{"formula": "GdAl2", "sg": "Fd-3m", "xc": "ML-r2SCAN", "700–1350 nm absorption cross section per volume of a sphere in water in the small-particle limit [μm²/μm³]": 4.17}
{"formula": "Zr9Bi3Sb", "sg": "P-42m", "xc": "ML-r2SCAN", "700–1350 nm absorption cross section per volume of a sphere in water in the small-particle limit [μm²/μm³]": 5.07}